{"compound": "Re₂RuPbBr₇Cl₇", "space_group": "P-3m1, trigonal", "method": "ML-r2SCAN+rVV10", "Debye temperature from the mean lattice vibrational frequency [K]": 298}
{"compound": "Mg₅IrPt₄", "space_group": "P4/mmm, tetragonal", "method": "ML-r2SCAN", "spin polarisation of the current [%]": 15}
{"compound": "Rb3Pr2CdAu3I20", "space_group": "R-3m", "method": "ML-HSE06", "remark": "4f levels left out", "estimated Eg (direct) [eV]": 1.42}
{"compound": "SrAl₂Sb₂O₇", "space_group": "R32, rhombohedral", "system": "Te_Sb", "method": "ML-r2SCAN with HSE06 band edges", "remark": "further charges may be stable", "transition level ε(0/1−) measured down from the CBM [eV]": 0.72}
{"compound": "Rh₄Mo₃In", "space_group": "R-3m, rhombohedral", "method": "ML-r2SCAN", "lateral contraction ratio ν": 0.309}
{"compound": "SrNb2O6", "space_group": "P21/c", "method": "ML-r2SCAN shifted to the HSE06 gap", "long-wavelength refractive index": 2.15}
{"compound": "Ga₃Se₄", "space_group": "P-3m1, trigonal", "method": "ML-r2SCAN", "average sound velocity [km/s]": 2.07}
{"compound": "CaBe₂As₂Se₃S₄", "space_group": "C2/m, monoclinic", "method": "ML-r2SCAN", "calculated density [g/cc]": 3.27}